A fitted model's guesses for materials that may not exist:

[ML-r2SCAN] orthorhombic Cu4LaAl (Pmmm, no. 47): interband ε2 (0.5 eV) = 91
[ML-r2SCAN] Ta2NbMn (P4/mmm): interband ε2 (0.5 eV) = 49
[ML-r2SCAN] tetragonal Pd3TaTi4 (P4/mmm, no. 123): interband ε2 (0.5 eV) = 97
[ML-r2SCAN] SrGa2Al3 (C2/m): interband ε2 (0.5 eV) = 71
[ML-r2SCAN] hexagonal Al3IrZr2 (P63/mmc, no. 194): interband ε2 (0.5 eV) = 52
[ML-r2SCAN] La4InSi7AgAu7 (Pmc21): interband ε2 (0.5 eV) = 56
[ML-r2SCAN] trigonal Ga2AgCu2Sc (P-3m1, no. 164): interband ε2 (0.5 eV) = 69
[ML-r2SCAN] orthorhombic GaAlZnPd (P2221, no. 17): interband ε2 (0.5 eV) = 59
[ML-r2SCAN] IrCo4Sb (F-43m): interband ε2 (0.5 eV) = 73
[ML-r2SCAN] LaZr4In5 (P4/mmm): interband ε2 (0.5 eV) = 47
[ML-r2SCAN] trigonal U2AsN2 (P-3m1, no. 164): interband ε2 (0.5 eV) = 20
[ML-r2SCAN] In8Sn3 (C2/m): interband ε2 (0.5 eV) = 129
[ML-r2SCAN] monoclinic Sn2Ca3N2 (P21/m, no. 11): interband ε2 (0.5 eV) = 3.8
[ML-r2SCAN] Ca2ZnIn3 (Pmm2): interband ε2 (0.5 eV) = 17
[ML-r2SCAN+rVV10] rhombohedral SnZnBa2 (R3m, no. 160): interband ε2 (0.5 eV) = 16
[ML-r2SCAN] Ti3Ag2In3 (Immm): interband ε2 (0.5 eV) = 43
[ML-r2SCAN] rhombohedral Al2ZnIn4Y (R-3m, no. 166): interband ε2 (0.5 eV) = 116
[ML-r2SCAN] orthorhombic Nb2Ta (Cmmm, no. 65): interband ε2 (0.5 eV) = 34
[ML-r2SCAN] orthorhombic PaAcPTe (Pbcm, no. 57): interband ε2 (0.5 eV) = 31
[ML-r2SCAN] monoclinic O2LaNi4Ga2 (C2/m, no. 12): interband ε2 (0.5 eV) = 46
[ML-r2SCAN] NiInSe2 (I-42d): interband ε2 (0.5 eV) = 16
[ML-r2SCAN] tetragonal OsPuPO (P4/nmm, no. 129): interband ε2 (0.5 eV) = 18
[ML-r2SCAN] cubic Ru3ZrB (Pm-3m, no. 221): interband ε2 (0.5 eV) = 31
[ML-r2SCAN] tetragonal HfRu4Sc5 (P4/mmm, no. 123): interband ε2 (0.5 eV) = 70
[ML-r2SCAN] orthorhombic AlCu3Sr4 (Pmm2, no. 25): interband ε2 (0.5 eV) = 63
[ML-r2SCAN] tetragonal Al2Cu2IrNiAg2 (P-4m2, no. 115): interband ε2 (0.5 eV) = 62
[ML-r2SCAN] orthorhombic AlGe (Cmc21, no. 36): interband ε2 (0.5 eV) = 4.4
[ML-r2SCAN] tetragonal GaSc4Pr2Ca3 (P4mm, no. 99): interband ε2 (0.5 eV) = 58
[ML-r2SCAN] HfRhCu2 (I4/mmm): interband ε2 (0.5 eV) = 8
[ML-r2SCAN] orthorhombic AgHf2H (Pmma, no. 51): interband ε2 (0.5 eV) = 32
[ML-r2SCAN] orthorhombic Zn4Au4Zr3 (Immm, no. 71): interband ε2 (0.5 eV) = 69
[ML-r2SCAN] Y2Nb3GaIn4 (P-4m2): interband ε2 (0.5 eV) = 44